Throughout this document, values are a machine-learned model's estimates of what the named functional would produce, not calculations or measurements. Some random noise has been added.

If ML-predicted r²SCAN+rVV10 is used for the Bi(0001)/B-terminated HfB2(0001) (aluminium diboride structure) interface with boron at 1.14 monolayer coverage (remark: this method has passed no lab check, and failed one on pairs that react), the resulting relaxed work of adhesion is 0.8 J/m².
ML-predicted DFT (r2SCAN) | Cu(111) deposited over 1.3e15 chromium atoms per square centimetre on TaN-terminated TaN(11-21) (ε-TaN structure) (remark: not checked against measurements) | work of separation after relaxation | 3.1 J/m²
Applied to Os(0001) on NiGe(111) (MnP structure) with 1.2e15 sulfur atoms per square centimetre where the two meet (remark: this method has passed no lab check, and failed one on pairs that react), ML-predicted r²SCAN+rVV10 gives the relaxed work of separation (cost per unit area of detaching the film, with the impurity on the more favourable face) as about 0.87 J/m².
ML-predicted r²SCAN+rVV10 predicts the relaxed work of separation for CuPd(110) on WO2(100) (tugarinovite structure) with fluorine at 0.39 monolayer coverage where the two meet (remark: this method has passed no lab check, and failed one on pairs that react) to be 0.7 J/m².
Evaluating the interfacial work of separation for the Al(001)/TiSi2(001) (C49 structure) stack with 13.7 atoms of carbon per square nanometre between the layers (remark: not checked against measurements) with ML-predicted DFT (r2SCAN) gives 1.11 J/m².
Density functional theory with ML-predicted DFT (r2SCAN) puts the relaxed work of adhesion for an interface holding sulfur at a dose of 3.5e14 cm^-2 between Mg(0001) and YOF(0001) (rhombohedral oxyfluoride structure) (remark: not checked against measurements) at 0.5 J/m².
Here the relaxed separation work (lower of the values for leaving the impurity on the film or on the substrate) for an interface holding hydrogen at an areal density of 3.4 nm^-2 between Sn(100) and W-terminated WC(0001) (tungsten carbide structure) (remark: not checked against measurements) is given by ML-predicted DFT (r2SCAN) as about 2.2 J/m².
What does ML-predicted r²SCAN+rVV10 give for the interfacial work of separation of Sn(100)/TaN(110) (rock salt structure) with nitrogen at a coverage of 1/2 ML between film and substrate (remark: this method has passed no lab check, and failed one on pairs that react)? about 0.57 J/m².
The ML-predicted DFT (r2SCAN) number for the relaxed separation work of Pt(111) on RuO2(110) (rutile structure) with hydrogen impurities at 5.1e14 cm⁻² where the two meet (remark: not checked against measurements) is about 0.9 J/m².
The entry for the Bi(0001)/W-terminated WC(0001) (tungsten carbide structure) junction incorporating sulfur impurities at 2.6e14 cm⁻² (remark: this method has passed no lab check, and failed one on pairs that react) records the ML-predicted r²SCAN+rVV10 separation energy per unit area (after relaxation, impurity kept on the side that minimizes the energy) as 0.9 J/m².
The ML-predicted DFT (r2SCAN) number for the work of separation (relaxed separated slabs minus the joined interface, per unit area, with the impurity on its preferred side) of Sb(0001) deposited over 6.2 oxygen atoms per square nanometre on TiSi2(111) (C54 structure) (remark: not checked against measurements) is 0.2 J/m².
ML-predicted r²SCAN+rVV10 predicts the relaxed work of separation for NiAl(110) on YF3(010) (β-YF3 structure) with oxygen impurities at 2.4e14 cm⁻² trapped beneath the film (remark: this method failed a lab check: a work of adhesion's change between two substrates) to be 0.6 J/m².
Estimated relaxed film-substrate work of separation for the Ag(001)/TeO2(101) (paratellurite structure) interface with 0.40 ML of hydrogen (remark: not checked against measurements) (ML-predicted DFT (r2SCAN)): 0.3 J/m².
In ML-predicted r²SCAN+rVV10, the work of separation after relaxation associated with the Rh(001)/ZrSiO4(101) (zircon structure) junction incorporating an amount of chlorine equivalent to 0.19 ML (remark: this method failed a lab check: a work of adhesion's change between two substrates) is 0.9 J/m².
We consider B-terminated VB2(0001) (aluminium diboride structure) covered first with carbon at 9.3 atoms per nm² and then with Ru(0001) (remark: not checked against measurements), for which the ML-predicted DFT (r2SCAN) relaxed separation energy per unit area is about 3.21 J/m².
